Estimated by a model fitted to DFT

## Cd(0001) deposited on Ti-terminated CaTiO3(010)
surrogate r²SCAN+rVV10 results
remark: this method failed a lab check: a work of adhesion's change between two substrates
interface separation energy: 0.59 J m-2

## film of tetragonal FeNi(001) on hexagonal Dy(0001)
surrogate r²SCAN+rVV10 results
work of separation per unit area: 3.37 J m-2

## film of orthorhombic Ni2Si(001) on tetragonal TiGa3(112)
surrogate r²SCAN+rVV10 results
work of separation per unit area: 3.19 J m-2

## film of monoclinic Ta2Se3(10-1) on cubic InP(110)
surrogate r²SCAN+rVV10 results
remark: this method failed a lab check: work of separation
work of separation per unit area: 0.33 J m-2

## film of orthorhombic Nb2C(011) on orthorhombic LaYO3(110)
surrogate r²SCAN+rVV10 results
remark: this method failed a lab check: work of separation
work of separation per unit area: 2.05 J m-2

## film of body-centered cubic W(110) on scheelite-type SrZnF4(101)
surrogate r²SCAN+rVV10 results
remark: this method failed a lab check: work of separation
work of separation per unit area: 1.38 J m-2

## film of tetragonal Hf2Si(211) on hcp Er(0001)
surrogate r²SCAN+rVV10 results
work of separation per unit area: 2.89 J m-2

## film of hexagonal Nb2AlC(10-10) on cubic BaSe(100)
surrogate r²SCAN+rVV10 results
remark: this method failed a lab check: work of separation
work of separation per unit area: 0.96 J m-2

## film of orthorhombic MoGe2(001) on monoclinic Zn2V2O7(021)
surrogate r²SCAN+rVV10 results
remark: this method failed a lab check: work of separation
work of separation per unit area: 1.79 J m-2

## film of B2 HoHg(110) on orthorhombic Ca3SiO(100)
surrogate r²SCAN+rVV10 results
remark: this method failed a lab check: work of separation
work of separation per unit area: 1.48 J m-2

## La(111) deposited on Li2SiO3(100)
surrogate r²SCAN+rVV10 results
remark: this method failed a lab check: a work of adhesion's change between two substrates
interface separation energy: 0.69 J m-2

## film of monoclinic Ni3Sn4(001) on face-centered cubic Rh(100)
surrogate r²SCAN+rVV10 results
work of separation per unit area: 3.75 J m-2

## film of body-centered cubic W(100) on 3C-Ag(100)
surrogate r²SCAN+rVV10 results
work of separation per unit area: 2.94 J m-2

## film of monoclinic NbSb2(20-1) on rhombohedral LaAlO3(10-14)
surrogate r²SCAN+rVV10 results
remark: this method failed a lab check: work of separation
work of separation per unit area: 0.63 J m-2

## Al(111) deposited on WO3(−101)
surrogate r²SCAN+rVV10 results
remark: this method failed a lab check: a work of adhesion's change between two substrates
interface separation energy: 1.18 J m-2

## Immm V3B4(001) on P63/mmc Hf2S(0001)
surrogate r²SCAN+rVV10 results
work of separation per unit area: 4.94 J m-2

## Pm-3m TbHg(111) on F-43m InSb(111)A
surrogate r²SCAN+rVV10 results
remark: this method failed a lab check: work of separation
work of separation per unit area: 2.04 J m-2

## film of hexagonal SrAg5(10-10) on ilmenite-type CaSnO3(0001)
surrogate r²SCAN+rVV10 results
remark: this method failed a lab check: work of separation
work of separation per unit area: 1.08 J m-2

## film of hexagonal VB2(10-12) on antiferroelectric PbZrO3(001)
surrogate r²SCAN+rVV10 results
remark: this method failed a lab check: work of separation
work of separation per unit area: 2.65 J m-2

## Pt(001) deposited on LaB6(111)
surrogate r²SCAN+rVV10 results
remark: this method has passed no lab check, and failed one on pairs that react
interface separation energy: 3.24 J m-2

## film of tetragonal Mn3Ga(001) on cubic YH2(110)
surrogate r²SCAN+rVV10 results
work of separation per unit area: 1.99 J m-2

## P4/mmm FePt(001) on Pm-3m PdCu3(100)
surrogate r²SCAN+rVV10 results
work of separation per unit area: 3.63 J m-2

## film of orthorhombic BaZnOS(010) on γ-Li3PO4(101)
surrogate r²SCAN+rVV10 results
work of separation per unit area: 0.55 J m-2

## film of tetragonal Pt2Si(100) on orthorhombic SiSe2(010)
surrogate r²SCAN+rVV10 results
remark: this method failed a lab check: work of separation
work of separation per unit area: 0.57 J m-2

## Im-3m Li(100) on P4mm BaTiO3(100)
surrogate r²SCAN+rVV10 results
remark: this method failed a lab check: work of separation
work of separation per unit area: 1.75 J m-2

## Cu(001) deposited on 4H-type SiC(10−10)
surrogate r²SCAN+rVV10 results
remark: this method failed its lab check
interface separation energy: 2.93 J m-2

## P4/nmm BiOF(001) on P4/nmm NdOBr(001)
surrogate r²SCAN+rVV10 results
work of separation per unit area: 0.29 J m-2

## film of cubic PrB6(111) on orthorhombic Zr3AlN(001)
surrogate r²SCAN+rVV10 results
work of separation per unit area: 2.51 J m-2

## film of rhombohedral HgIn(11-20) on fcc Cu(111)
surrogate r²SCAN+rVV10 results
work of separation per unit area: 1.9 J m-2

## Fm-3m Rh(111) on P42/mnm ZnF2(101)
surrogate r²SCAN+rVV10 results
remark: this method failed a lab check: work of separation
work of separation per unit area: 0.99 J m-2

## film of body-centered cubic Li(111) on SiC(110) (F-43m)
surrogate r²SCAN+rVV10 results
remark: this method failed a lab check: work of separation
work of separation per unit area: 2.8 J m-2

## I4/m Ti5Te4(110) on P-6m2 NbN(10-10)
surrogate r²SCAN+rVV10 results
work of separation per unit area: 1.19 J m-2